Estimates for ideal, clean interfaces

We ran ML-estimated r2SCAN+rVV10 on V3Si(100)/SrMg(100) and found that its work of separation (WoS) is 2.3 J/m^2.